Within ML-r2SCAN meta-GGA, melt-quenched amorphous SiZnPOxNy (Si:Zn:P = 63:20:17, O:N = 76:24) (remark: a learned potential made the glass) is found to have a static dielectric constant of 6.1.